Output of a DFT surrogate for materials that may not exist.

- orthorhombic lithium manganese arsenate (LiMnAsO4) (No. 74): ML-r2SCAN+U predicted bandgap 1.26 eV
- tetragonal Rh3MnY4 (No. 123): ML-r2SCAN meta-GGA predicted bandgap 0.00 eV